Surrogate-model predictions

[estimated r2SCAN+rVV10] Rh(110)/KYS2(10-14) (remark: this method failed a lab check: work of separation): work of separation = 1.52 J/m²
[estimated r2SCAN+rVV10] TiSi2(111) [Fddd]/Bi2Te2Se(0001) (remark: this method failed a lab check: work of separation): work of separation = 0.46 J/m²
[estimated r2SCAN+rVV10] V3S(110)/Li3Sb(100) (remark: this method failed a lab check: work of separation): work of separation = 1.32 J/m²
[estimated r2SCAN+rVV10] ZnF2(100)/SnSe(100) [Pnma]: work of separation = 0.34 J/m²
[estimated r2SCAN+rVV10] I4/mmm Gd2BiO2(001) on P63/mmc Dy(10-10): work of separation = 2.46 J/m²
[estimated r2SCAN+rVV10] tetragonal MoO2(101)/SiSe2(100) (remark: this method failed a lab check: work of separation): work of separation = 0.44 J/m²
[estimated r2SCAN+rVV10] LiGa(111)/cubic BN(111)B (remark: this method failed a lab check: work of separation): work of separation = 2.13 J/m²
[estimated r2SCAN+rVV10] Fe(110) on top of Zr-terminated SrZrO3(010) (orthorhombic perovskite structure) (remark: this method failed a lab check: a work of adhesion's change between two substrates): work of separation = 1.71 J/m²
[estimated r2SCAN+rVV10] LiGa(100)/CoSn2(110): work of separation = 1.68 J/m²
[estimated r2SCAN+rVV10] V2GaC(10-10)/Cr3C2(101): work of separation = 4.49 J/m²
[estimated r2SCAN+rVV10] Ti3B4(001)/RbTmO2(10-11) (remark: this method failed a lab check: work of separation): work of separation = 1.19 J/m²
[estimated r2SCAN+rVV10] Mg3NF3(100)/XeF2(101): work of separation = 0.72 J/m²
[estimated r2SCAN+rVV10] TiN(001) on top of LaInO3(001) (orthorhombic perovskite structure) (remark: this method failed a lab check: a work of adhesion's change between two substrates): work of separation = 1.93 J/m²
[estimated r2SCAN+rVV10] NdPt2(110)/K3OI(110) (remark: this method failed a lab check: work of separation): work of separation = 1.22 J/m²
[estimated r2SCAN+rVV10] Ag3Sn(001)/NiSb2(010): work of separation = 1.22 J/m²
[estimated r2SCAN+rVV10] Au(100)/K2S(111) (remark: this method failed a lab check: work of separation): work of separation = 0.46 J/m²